Q: What does ML-r2SCAN meta-GGA give for ZrTa(AsO$_{4}$)$_{3}$ [P1, no. 1]?
A: The static dielectric constant is 12.

Q: What does ML-r2SCANh give for Cs$_{2}$RbAu$_{3}$C$_{6}$ [P4/mmm, no. 123]?
A: The static dielectric constant is 7.

Task: estimate the ML-r2SCAN+U and HSE06 result for Ti$_{4}$Cr$_{7}$GaO$_{20}$ [R3, no. 146].
Answer: static dielectric constant 17

Task: estimate the ML-r2SCAN+U result for Ca3MgGe2O8 [Pmc21].
Answer: static dielectric constant 10